Rough figures, taken from calculations and perturbed at random

Compound; Case; Theory; Result
hexagonal La2O3; nearest-neighbor pair of an O vacancy and the La vacancy; approximate HSE06; transition level above valence band (-1/-2) 4.4 eV
α-quartz SiO2; H at an interstitial site adjacent to one O atom in an interstitial position; approximate HSE06; association energy for H_i(+1) + O_i(0) → H_i–O_i(+1) 0.36 eV